Learned estimates of DFT results (not calculations).

orthorhombic strontium rhodium germanide (SrRh2Ge) [Cmcm] was studied in ML-r2SCAN, where its enthalpy of formation equals -0.63 eV per atom.

rhombohedral Sr6CaZr(YO3)6 [R-3] was studied in ML-HSE06, where its enthalpy of formation equals -3.27 eV per atom.

Within ML-r²SCAN+rVV10, hexagonal GaSbRuSe5 [P63/m] is found to have an enthalpy of formation of -0.37 eV per atom.

monoclinic platinum tin sulfide (Pt2SnS6) [C2/m] was studied in ML-HSE06, where its enthalpy of formation equals -0.49 eV per atom.

Within ML-r²SCAN+rVV10, cubic Ti3Ag3Bi4 intermetallic [I-43d] is found to have an enthalpy of formation of -0.01 eV per atom.

orthorhombic lithium nickel fluoride (Li3Ni2F7) [Cmc21] was studied in ML-r²SCAN+U+rVV10, where its enthalpy of formation equals -2.72 eV per atom.

Within ML-r²SCAN+U, orthorhombic barium nickel oxide (Ba4NiO5) [Fdd2] is found to have an enthalpy of formation of -2.46 eV per atom.

orthorhombic Ba18ScSn6BiSb20 [Pbam] was studied in ML-r²SCAN+rVV10, where its enthalpy of formation equals -1.06 eV per atom.